# Machine-learning estimates for known or invented materials

We ran ML-DFT-r2SCAN on CoIrSc2 [P4/mmm] and found that its hydrostatic bulk modulus is 140 GPa.
We ran ML-DFT-r2SCAN on RhPd5 [C2/m] and found that its hydrostatic bulk modulus is 186 GPa.